Estimates, from a fitted model

Columns: ML-estimated bandgap [electronvolts]; ML-estimated highest phonon frequency [cm⁻¹]
CdHg4O5 = 2.0 634
Nb2Sr3O8 = 5.1 878
Cd5As4S26H22 = 2.9 1873
Sb2Se2.6O0.4 = 1.1 390
CsAlGeO4 (I-4, tetragonal) = 6.0 933
CaZn1.9Mg0.1Sb2 = 0.28 216
K2P3O8 = 7.1 1244
CeGeS7P2 = 2.3 581
La2IrS5 = 1.3 368
Li0.6Ag0.4Au2F8 = 2.3 644
NdSeBO2 = 3.3 1408
SnZr0.48Ti0.52Se3 = 0.73 274
Ag6Sb4S9 = 1.8 343
BP0.25As0.75 = 1.9 781
Y3In2B3O12 = 4.9 1175
Cs0.75K0.25Ag2Sb = 0.79 183